## Er₂La₃C₄ (C2/m)
ML-GGA-PBEsol results
ΔEf: -0.22 eV per atom

## monolayer BiOCl on Mo(100)
ML-r2SCAN+rVV10 results
work of adhesion W_adh for rigid separation: 1.05 J/m²

## ScB₂(10-11) [P6/mmm] covered by NdB₆(111) [Pm-3m]
ML-r2SCAN+rVV10 results
remark: this method failed a lab check
separation work: 2.50 J/m²

## MgSc₂Ge₂O₈ (P-1)
ML-HSE results
predicted VBM–CBM gap: 5.56 eV

## AgCd2GaS4 (Cm), (010) surface
ML-r²SCAN results
ionization potential (IP): 5.89 eV

## Fm-3m Rh2P(111) on F-43m CdS(110), fit 2
ML-r2SCAN+rVV10 results
remark: this method failed a lab check
separation work: 1.28 J/m²

## non-crystalline silicon yttrium magnesium oxynitride (Si₀.₈Y₀.₁₄Mg₀.₀₆O₁.₀₃₄N₀.₅₅₇)
ML-r²SCAN results
remark: a learned potential made the glass
static k value: 7.9

## Ti₂SnO₅ (Pmmn)
ML-r²SCAN results
ΔEf: -2.78 eV per atom